Surrogate-model predictions

ML-predicted r2SCAN+rVV10 predicts that a tetragonal Nb<sub>4</sub>N<sub>5</sub>(100)/tetragonal SrHBr(001) stack (remark: this method failed a lab check: work of separation) has a work of separation of 0.5 J/m².

ML-predicted r2SCAN+rVV10 gives a tetragonal MnPd(001)/cubic SrTiO<sub>3</sub>(100) stack (remark: this method failed a lab check: work of separation) a work of separation of 2.4 J/m².

ML-predicted r2SCAN+rVV10 predicts that Cmcm Pd3Te2(110) on I4/mmm TaNi2(110) has a work of separation of 3.1 J/m².

ML-predicted r2SCAN+rVV10 gives a cubic YNi<sub>2</sub>(111)/tetragonal Ti<sub>3</sub>Ge(110) stack a work of separation of 2.9 J/m².

ML-predicted r2SCAN+rVV10 gives I-4 Zr3Te(100) on Cmcm NiB(010) a work of separation of 2.9 J/m².

ML-predicted r2SCAN+rVV10 gives a rhombohedral KLaTe<sub>2</sub>(0001)/orthorhombic Si<sub>2</sub>N<sub>2</sub>O(100) stack a work of separation of 0.7 J/m².

ML-predicted r2SCAN+rVV10 gives a cubic HfIr<sub>3</sub>(100)/tetragonal Mo<sub>2</sub>B(001) stack a work of separation of 6.9 J/m².

ML-predicted r2SCAN+rVV10 gives Pnma SrNbO3(101) on Pm-3m TaIr3(110) a work of separation of 3.2 J/m².

ML-predicted r2SCAN+rVV10 gives a cubic Fe(100)/hexagonal SrAgP(10-10) stack (remark: this method failed a lab check: work of separation) a work of separation of 2 J/m².

ML-predicted r2SCAN+rVV10 gives a trigonal ZrTe<sub>2</sub>(0001)/monoclinic HgCdO<sub>2</sub>(100) stack (remark: this method failed a lab check: work of separation) a work of separation of 0.4 J/m².

ML-predicted r2SCAN+rVV10 predicts that a hexagonal Hf(0001)/cubic CoAl<sub>2</sub>O<sub>4</sub>(111) stack (remark: this method failed a lab check: work of separation) has a work of separation of 2.7 J/m².

ML-predicted r2SCAN+rVV10 predicts that a tetragonal Sn(100)/orthorhombic K<sub>2</sub>PtS<sub>2</sub>(011) stack (remark: this method failed a lab check: work of separation) has a work of separation of 0.4 J/m².